{"formula": "Li2NaTaTe4", "sg": "P2/m", "xc": "ML-DFT-HSE06", "estimated E_gap [eV]": 0.00}
{"formula": "Zn2SiS2", "sg": "Cm, No. 8", "case": "300 K", "xc": "ML-DFT-r2SCAN", "lattice thermal conductivity κ_l in the absence of isotopic disorder [W/mK]": 13.5}
{"formula": "(010)-oriented PbY2S4 surface", "sg": "Cccm, No. 66", "xc": "ML-DFT-r2SCAN", "ionization potential [eV]": 5.29}
{"formula": "a-Tb0.7Lu0.3O1.5/GaN heterojunction", "xc": "ML-r²SCAN with hybrid band edges", "remark": "a learned potential made the glass; this method failed a lab check; 4f levels left out", "conduction-edge offset (barrier for electrons) [eV]": 1.26}
{"formula": "MnZnSO", "sg": "R3m, No. 160", "case": "Mn-site Co", "xc": "ML-r²SCAN+rVV10 with HSE06 band edges", "remark": "further charges may be stable", "charge-state transition level (0/-1) referenced to the VBM [eV]": 2.37}
{"formula": "amorphous Zr79Si14Al7 oxide", "xc": "ML-r²SCAN+rVV10", "remark": "a learned potential made the glass", "mass per unit volume [g cm⁻³]": 4.94}
{"formula": "WV3B4", "sg": "Pmm2", "xc": "ML-DFT-r2SCAN", "room-temperature resistivity [μΩ·cm]": 13.2}
{"formula": "cubic BaNbO3 (110) on trigonal MgCl2 (0001)", "xc": "ML-r²SCAN+rVV10 with HSE06 band edges", "remark": "this method failed a lab check", "Schottky barrier Φ_n [eV]": 0.73}
{"formula": "spinel magnesium scandium sulfide", "case": "temperature: 300", "xc": "ML-r²SCAN+rVV10", "average LTC at 300 K excluding isotope scattering, from r2SCAN Boltzmann transport calculations [W/mK]": 10.7}
{"formula": "KMo2(PO4)3", "sg": "C2, No. 5", "xc": "ML-r²SCAN+U+rVV10", "valence-band hole effective mass [m₀]": 9.1}
{"formula": "cubic BaO (100)/tetragonal Sr2ZnN2 (110) interface, coincidence cell 3", "xc": "ML-r²SCAN+rVV10 with HSE06 band edges", "valence band offset (film relative to the substrate) [eV]": -1.11}
{"formula": "tetragonal CaMoO4 (112)/cubic GaAs (111)B interface, coincidence cell 3", "xc": "ML-r²SCAN+rVV10 with HSE06 band edges", "valence band offset (film relative to the substrate) [eV]": -4.25}
{"formula": "tetragonal Mn2Au (001) on rhombohedral ZnSnO3 (11-20)", "xc": "ML-r²SCAN+rVV10 with HSE06 band edges", "remark": "this method failed a lab check", "Schottky barrier Φ_n [eV]": -0.15}
{"formula": "ordered K0.5Na0.5H3Se2O6", "sg": "C2/m, No. 12", "xc": "ML-DFT-r2SCAN", "remark": "without LO-TO splitting", "highest phonon wavenumber at q = 0 (without LO–TO splitting) [cm⁻¹]": 3299}
{"formula": "rhombohedral BaGeF6 (01-12)/tetragonal BaCu2O2 (001) interface", "xc": "ML-r²SCAN+rVV10 with HSE06 band edges", "valence band offset (film relative to the substrate) [eV]": -5.76}
{"formula": "In0.125Ga0.875As0.6875P0.3125/SiGe (Ge content 75%) heterostructure grown on In0.25Ga0.75As(001)", "xc": "ML-HSE06 + spin-orbit coupling", "remark": "this method failed a lab check", "valence band offset (first layer relative to the second layer) [eV]": -0.46}